wurtz-kesterite Ag₂ZnSiS₄(010) on top of rhombohedral SnSb₂Te₄(0001)
functional: ML-r²SCAN+rVV10
remark: this method failed a lab check
work of separation per unit area: 0.3 J/m2

SrLa3Y3Te22H6 (space group C2/m)
functional: ML-HSE06
predicted bandgap energy: 0.2 eV

triclinic Eu₂V₄Cr₂Ir₁₂Pb(011̄) surface (space group P1, #1)
functional: ML-PBEsol
vacuum work function: 4.2 eV

cubic PbS(100) with a tetragonal GeO₂(110) overlayer
functional: ML-r²SCAN+rVV10 with HSE06 band edges
VBM of GeO₂ relative to PbS: -3.7 eV

4H-SiC(0001̄)/Ni₃Ge interface
functional: ML-r²SCAN with HSE06 band edges
remark: this method failed a lab check
n-SBH: 1.1 eV

P213 PtAl(111) on R-3m RbTmO2(0001)
functional: ML-r²SCAN+rVV10 with HSE06 band edges
remark: this method failed a lab check; 4f levels left out
n-SBH: 4.4 eV

orthorhombic RbTbO₂(110) surface (space group Ima2, #46)
functional: ML-r²SCAN
E_surf: 0.7 J/m2

junction between Ge₀.₉₃₇₅Si₀.₀₆₂₅ and AlSb₀.₀₆₂₅As₀.₉₃₇₅ on a (001) Si₀.₇₈₁₂₅Ge₀.₂₁₈₇₅ substrate
functional: ML-HSE06+SOC
remark: this method failed a lab check
VBM of Si₀.₀₆₂₅Ge₀.₉₃₇₅ relative to AlAs₀.₉₃₇₅Sb₀.₀₆₂₅: 1.0 eV

rhombohedral Ag₆MoBr₁₂ (space group R3̄, #148)
functional: ML-r²SCAN
predicted bandgap energy: 0.0 eV

cubic SrO(100) with a trigonal HfS₂(0001) overlayer
functional: ML-r²SCAN+rVV10 with HSE06 band edges
VBM of HfS₂ relative to SrO: -0.7 eV

LaZn2C2N5 (space group Pmm2)
functional: ML-r²SCAN
high-frequency dielectric constant ε∞: 4.7

tetragonal GdTi₄Ru₅ (space group P4/mmm, #123)
functional: ML-r²SCAN
predicted bandgap energy: 0.0 eV

rhombohedral LaCu₂Zn (space group R3̄m, #166)
functional: ML-r²SCAN
formation energy from the elements: -0.2 eV atom⁻¹

orthorhombic Mn₂Zn₅Ga (space group Pbam, #55)
functional: ML-PBEsol
formation energy from the elements: 0.0 eV atom⁻¹

F-terminated diamond(100)/PtSi interface
functional: ML-r²SCAN
interfacial energy σ: -2.8 J/m2

Bi (space group R-3m), dilute V solute
functional: ML-r²SCAN+rVV10
enthalpy of dissolution of the solute from its elemental form: 1.7 eV

monoclinic K₄Mn₂O₇ (space group C2/m, #12)
functional: ML-r²SCAN+U+rVV10
predicted bandgap energy: 1.9 eV

Mn2Fe3Ga3 (space group P2)
functional: ML-r²SCAN
room-temperature resistivity: 46 uOhm cm

junction between β-Ga₁.₂₅Al₀.₇₅O₃ and β-Al₁.₅In₀.₂₅Ga₀.₂₅O₃ on a (010) β-AlGaO₃ substrate
functional: an ML model of a dielectric-dependent hybrid+SOC
remark: this method failed a lab check
CBM of β-Al₁.₅In₀.₂₅Ga₀.₂₅O₃ relative to β-Al₀.₇₅Ga₁.₂₅O₃: 0.1 eV

cubic Fe₃Sr (space group Fm3̄m, #225)
functional: ML-r²SCAN, quasi-harmonic to first order
direction-averaged linear expansion coefficient αL(300 K) computed with the r2SCAN functional: 17 ppm/K

monoclinic WMn₄Pb₄(111) surface (space group C2/m, #12)
functional: ML-r²SCAN
vacuum work function: 3.9 eV

Ama2 Sr2SnS4(010) on P21/m PbTi3O7(001)
functional: ML-r²SCAN+rVV10 with HSE06 band edges
VBM of Sr₂SnS₄ relative to PbTi₃O₇: 0.7 eV

hexagonal LaRh₆Si₄(0001) surface (space group P6̄m2, #187)
functional: ML-r²SCAN
E_surf: 2.1 J/m2

Hf (space group P63/mmc), dilute Si solute
functional: ML-r²SCAN
enthalpy of dissolution of the solute from its elemental form: -0.6 eV

monoclinic Na₄Mg(NO₂)₆ (space group Pc, #7)
functional: ML-r²SCAN
high-frequency dielectric constant ε∞: 2.3

Ag3Sn5P6 (space group I-43m)
functional: ML-r²SCAN
remark: without LO-TO splitting
maximum zone-center phonon frequency (no LO-TO splitting): 343 cm-1

rhombohedral LaTa₃Se₆ (space group R32, #155), temperature: 300
functional: ML-r²SCAN
average lattice thermal conductivity κL at 300 K without isotope scattering (Boltzmann transport equation, r2SCAN): 6 W/m·K

solid solution of bromine in aluminum at a temperature of 700 K
functional: ML-r²SCAN
Gibbs free energy of grain boundary segregation: -1.6 eV

MnV2Zn3Cr6Te15 (space group P31m)
functional: ML-r²SCAN+rVV10
formation energy from the elements: -0.5 eV atom⁻¹

Ti2Rh2SbAs (space group Pm), (11-1) surface, from the bulk band edges
functional: ML-HSE06
IP: 4.6 eV

InAs/In0.0625Al0.9375P0.125Sb0.875 on GaSb(001)
functional: ML-HSE06+SOC
remark: this method failed a lab check
VBM of InAs relative to In₀.₀₆₂₅Al₀.₉₃₇₅P₀.₁₂₅Sb₀.₈₇₅: -0.2 eV

orthorhombic Pd₂AuBi (space group Pmma, #51)
functional: ML-r²SCAN
predicted bandgap energy: 0.0 eV